NbN (100) contact to single-layer PtS2
functional: ML-r2SCAN+rVV10
unrelaxed work of separation: 1.98 J/m²

monoclinic Ca5Zr2N6 (C2/m), point defect N_i
functional: ML-r2SCAN with HSE06 band edges
remark: further charges may be stable
transition level above valence band (+1/0): 0.81 eV

orthorhombic SrCu2O3 (Cmmm)
functional: ML-r²SCAN
remark: without LO-TO splitting
top optical phonon: 601 cm⁻¹

orthorhombic Al2TeO6 (Pnnm)
functional: ML-r²SCAN
hole mass: 2.06 m_e

In0.1875Al0.1875Ga0.625N/In0.0625Al0.75Ga0.1875N on ZnO(0001)
functional: ML-HSE06 with spin–orbit coupling
remark: this method failed a lab check
electron barrier from the first layer into the second: 0.96 eV

triclinic AlGaGe3N6 (P-1)
functional: ML-r²SCAN
energy of formation: -0.52 eV per atom

rhombohedral RbThPdCl8 (R-3)
functional: ML-r2SCAN+rVV10
mean electron mass: 6.3 electron masses

monoclinic Y2HfAu6(20-1) slab (C2/m)
functional: ML-r²SCAN
work function: 4.29 eV